These calculated values have been blurred a little, so none is exact

approximate hybrid DFT (HSE06) run on sapphire (aluminum oxide), chlorine-silicon pair (ClO–SiAl) finished: binding energy Eb (positive = bound) for (Cl(O)-Si(Al))⁰ from Cl(O)⁺ + Si(Al)⁻ = 1.73 eV